A fitted model's guesses

Calculations on the (100) surface of Zr4CoPd4Pb4 [P-43m] with ML-r²SCAN yield a surface energy γ of 1.4 J/m^2.
Calculations on LiIn2S4(310) surface [Fd-3m, #227] with ML-r²SCAN yield a surface energy γ of 0.3 J/m^2.
Calculations on the (10-13) surface of Mg2MnIr3 [P63/mmc] with ML-r²SCAN yield a surface energy γ of 1.9 J/m^2.
Calculations on HgAl2GeAs4(100) surface [Pmn21, #31] with ML-r²SCAN+rVV10 yield a surface energy γ of 0.7 J/m^2.